* CoFe$_{3}$S$_{4}$ (space group I$\bar{4}$2m): ML-r2SCAN meta-GGA D(E$_{F}$) with spin-orbit interaction 0.214 per eV per atom